ML-r²SCAN gives a neutral Sc vacancy defect (Vac_Sc) in cubic PtLaSc (F-43m) (scandium chemical potential at its upper limit) a change of net moment of -0.01 μB. ML-r2SCAN+rVV10 with HSE06 band edges gives a Se vacancy defect (Vac_Se) in orthorhombic GeSe2 (germanium diselenide) (Ibam) (Δμ at the growth limit of lowest defect ΔHf) (remark: further charges may be stable) a formation energy with Fermi level at valence band top (charge 0) of 1.21 eV. ML-HSE predicts that ScRhSe3 (Pnma) has an estimated least direct gap of 1.31 eV. ML-r2SCAN+U predicts that the (0001) surface of Tl2Nb6MgCl18 (R-3) (from the bulk band edges) has an electron affinity of 3.93 eV.